Estimated by a model fitted to DFT

ML-predicted r2SCAN+rVV10 gives P42/mnm IrO2(101) on Fm-3m Ir(111) a separation work of 2.75 J/m^2.
ML-predicted r2SCAN+rVV10 gives a Ga$_2$Se$_3$(010) [Cc]/Sr$_2$NI(10$\bar{1}$1) [R$\bar{3}$m] junction a separation work of 0.64 J/m^2.
ML-predicted r2SCAN+rVV10 gives a LaZn(110) [Pm$\bar{3}$m]/YF$_3$(010) [Pnma] junction (remark: this method failed a lab check: work of separation) a separation work of 0.59 J/m^2.
ML-predicted r2SCAN+rVV10 predicts that an Ag(110) [Fm$\bar{3}$m]/K$_2$S$_3$(100) [Cmc2$_1$] junction (remark: this method failed a lab check: work of separation) has a separation work of 0.69 J/m^2.